{"formula": "Ba (110)–rock salt-structured SrO (001) interface", "xc": "ML-r²SCAN+rVV10", "remark": "this method failed a lab check", "interfacial cleavage energy [J/m²]": 0.5}
{"formula": "Au (111)–Al-terminated 211 MAX-structured V2AlC (0001) interface", "xc": "ML-r²SCAN+rVV10", "remark": "this method failed a lab check", "interfacial cleavage energy [J/m²]": 3.1}
{"formula": "TiAl(101) on Al-ended Nb2AlC(0001) (211 MAX structure)", "xc": "ML-r²SCAN+rVV10", "remark": "this method failed a lab check", "interfacial cleavage energy [J/m²]": 3.3}
{"formula": "Rh(001) on LiNbO3(11−20) (lithium niobate structure)", "xc": "ML-r²SCAN+rVV10", "remark": "this method failed a lab check", "interfacial cleavage energy [J/m²]": 1.5}
{"formula": "W (110)–scheelite-structured CaWO4 (112) interface", "xc": "ML-r²SCAN+rVV10", "remark": "this method failed a lab check", "interfacial cleavage energy [J/m²]": 1.2}
{"formula": "Ir (001)–TiSi-terminated Mn5Si3-structured Ti5Si3 (10−11) interface", "xc": "ML-r²SCAN+rVV10", "remark": "this method failed a lab check", "interfacial cleavage energy [J/m²]": 5.5}
{"formula": "Pd (111)–CuAl2-structured W2B (101) interface", "xc": "ML-r²SCAN+rVV10", "remark": "this method failed a lab check", "interfacial cleavage energy [J/m²]": 4.9}
{"formula": "CuAu(101) on Ti-ended Ti5Si3(0001) (Mn5Si3 structure)", "xc": "ML-r²SCAN+rVV10", "remark": "this method failed a lab check", "interfacial cleavage energy [J/m²]": 3.2}
{"formula": "Pt3Sn (111)–orthorhombic perovskite-structured CaSnO3 (001) interface", "xc": "ML-r²SCAN+rVV10", "remark": "this method failed a lab check", "interfacial cleavage energy [J/m²]": 1.4}
{"formula": "Zn (0001)–fluorite-structured CaF2 (111) interface", "xc": "ML-r²SCAN+rVV10", "remark": "this method failed a lab check", "interfacial cleavage energy [J/m²]": 0.3}
{"formula": "Nb (110)–Ga2O3 (01−12) (corundum type) interface", "xc": "ML-r²SCAN+rVV10", "remark": "this method failed a lab check", "interfacial cleavage energy [J/m²]": 2.8}
{"formula": "Pb (111)–TaN (001) (rock salt type) interface", "xc": "ML-r²SCAN+rVV10", "remark": "this method failed a lab check", "interfacial cleavage energy [J/m²]": 1.3}
{"formula": "Sr (001)–tugarinovite-structured WO2 (111) interface", "xc": "ML-r²SCAN+rVV10", "remark": "this method failed a lab check", "interfacial cleavage energy [J/m²]": 1.9}
{"formula": "Re (0001)–paratellurite-structured TeO2 (100) interface", "xc": "ML-r²SCAN+rVV10", "remark": "this method failed a lab check", "interfacial cleavage energy [J/m²]": 1.9}
{"formula": "Au (111)–Nb-terminated 211 MAX-structured Nb2AlC (0001) interface", "xc": "ML-r²SCAN+rVV10", "remark": "this method failed a lab check", "interfacial cleavage energy [J/m²]": 4.2}
{"formula": "Ni (111)–Ti-terminated 211 MAX-structured Ti2AlC (0001) interface", "xc": "ML-r²SCAN+rVV10", "remark": "this method failed a lab check", "interfacial cleavage energy [J/m²]": 5.4}